ML-r2SCAN predicts that Al₂B₈MgNi₂V (Cmmm) has a K_0 of 209 GPa.
ML-r²SCAN+D4 gives Lu₂O₁₃Pb₅ (P1̄) a K_0 of 136 GPa.